Surrogate-model predictions

[ML-estimated HSE06] ZnO (P63mc), In migration by the interstitial mechanism, wurtzite, charge +1: migration barrier = 0.88 eV
[ML-HSE06] GeO2 (No. 152), migration of the Fe interstitial, α-quartz, 1+ charge state: migration barrier = 0.19 eV
[surrogate r2SCAN] SiC (No. 186), diffusion of C-site S via C vacancies, 4H, 2- charge state: migration barrier = 3.91 eV
[ML-predicted r2SCAN] TiN (No. 225), diffusion of N-site W via N vacancies, rock-salt: migration barrier = 3.67 eV
[surrogate r2SCAN] Ga2O3 (C2/m), Hf migration by the interstitial mechanism, β-phase, charge +2: migration barrier = 1.88 eV
[ML-estimated HSE06] Si2N2O (No. 36), migration of the B interstitial, orthorhombic, neutral charge state: migration barrier = 1.81 eV
[estimated r2SCAN] Sc2O3 (No. 206), migration of the C interstitial, bixbyite, 2+ charge state: migration barrier = 1.74 eV
[ML-estimated HSE06] LiTaO3 (R3c), Sb migration by the interstitial mechanism, rhombohedral, charge -1: migration barrier = 0.74 eV
[ML-predicted r2SCAN] La2O3 (No. 164), diffusion of La-site Ag via La vacancies, hexagonal, 5- charge state: migration barrier = 1.45 eV
[ML-predicted r2SCAN] ZnTe (No. 216), migration of the Ge interstitial, zinc-blende, neutral charge state: migration barrier = 0.56 eV
[ML-predicted r2SCAN] TaN (No. 187), diffusion of N-site Sn via N vacancies, WC-type: migration barrier = 5.51 eV
[ML-estimated r2SCAN] BAs (No. 216), migration of the Mn interstitial, zinc-blende, 3+ charge state: migration barrier = 1.92 eV
[ML-predicted r2SCAN] Al2O3 (No. 12), migration of the Mo interstitial, θ-phase, 1+ charge state: migration barrier = 0.58 eV
[estimated r2SCAN] YOF (No. 166), migration of the Sn interstitial, rhombohedral, neutral charge state: migration barrier = 1.43 eV
[ML-estimated r2SCAN] BN (No. 216), migration of the Ge interstitial, zinc-blende, 4+ charge state: migration barrier = 3.42 eV
[estimated r2SCAN] Ge (No. 227), migration of the Cr interstitial, diamond-cubic, 3+ charge state: migration barrier = 1.01 eV
[surrogate HSE06] In2O3 (No. 206), diffusion of O-site P via O vacancies, bixbyite, 1- charge state: migration barrier = 2.92 eV
[estimated r2SCAN] AlLaO3 (No. 167), migration of the As interstitial, rhombohedral, 1+ charge state: migration barrier = 1.46 eV
[ML-predicted HSE06] Si (No. 227), migration of the Cd interstitial, diamond-cubic, 2+ charge state: migration barrier = 0.72 eV